Estimated by a model fitted to DFT

film of Pm-3m TbHg(110) on P42/mnm ZnF2(110) | surrogate r²SCAN+rVV10 (remark: this method failed a lab check: work of separation) | ideal work of separation: 2.02 J/m^2
film of Pm-3m BaMoO3(100) on F-43m NiMnSb(100) | surrogate r²SCAN+rVV10 | ideal work of separation: 2.9 J/m^2
film of P63/mmc Os(0001) on Pm-3m LuMg(111) | surrogate r²SCAN+rVV10 | ideal work of separation: 3.82 J/m^2
film of Im-3m V(110) on Pm-3n Nb3Au(111) | surrogate r²SCAN+rVV10 | ideal work of separation: 4.34 J/m^2
film of P63/mmc Zr2N2S(0001) on P63/mmc MoTe2(0001) | surrogate r²SCAN+rVV10 | ideal work of separation: 0.55 J/m^2
film of F-43m HfPdSn(100) on P213 FeSi(100) | surrogate r²SCAN+rVV10 | ideal work of separation: 2.94 J/m^2
film of Pnma IrGe(101) on Fm-3m ErSb(100) | surrogate r²SCAN+rVV10 | ideal work of separation: 1.79 J/m^2
film of P4/mbm Nb3B2(111) on P4/nmm LaOF(101) | surrogate r²SCAN+rVV10 (remark: this method failed a lab check: work of separation) | ideal work of separation: 1.35 J/m^2
film of Pm-3m ScPt3(111) on I4/mcm Nb5Si3(101) | surrogate r²SCAN+rVV10 | ideal work of separation: 4.11 J/m^2
film of Fm-3m La(111) on Cmcm CaAg(001) | surrogate r²SCAN+rVV10 | ideal work of separation: 1.51 J/m^2
film of I4/mmm WSi2(001) on P63/m Nb3Te4(10-10) | surrogate r²SCAN+rVV10 | ideal work of separation: 1.74 J/m^2
film of R-3m Y2C(0001) on Ibam Ba2ZnAs2(010) | surrogate r²SCAN+rVV10 (remark: this method failed a lab check: work of separation) | ideal work of separation: 0.91 J/m^2
film of Cmcm ZrGe2(010) on Pnma InSbS3(001) | surrogate r²SCAN+rVV10 (remark: this method failed a lab check: work of separation) | ideal work of separation: 1.58 J/m^2
film of I41/amd ScVO4(110) on P42/mnm MgTa2O6(100) | surrogate r²SCAN+rVV10 | ideal work of separation: 2 J/m^2
Au(111)/FeB-structured ZrSi(210) stack | surrogate r²SCAN+rVV10 (remark: this method has passed no lab check, and failed one on pairs that react) | ideal work of separation: 2.52 J/m^2
film of Fm-3m La(110) on P-62m TaN(10-11) | surrogate r²SCAN+rVV10 | ideal work of separation: 3 J/m^2